# Predictions of a model fitted to DFT for materials that may not exist

With ML-r²SCAN+rVV10 with HSE06 band edges, we obtain for a Pd (001)/TiO2-terminated SrTiO3 (001) (cubic perovskite structure) stack a barrier height Φ_Bn of 0.77 eV.
With ML-HSE06, we obtain for AgNb4O4(PO4)4 (P-1) a predicted bandgap energy of 0.94 eV.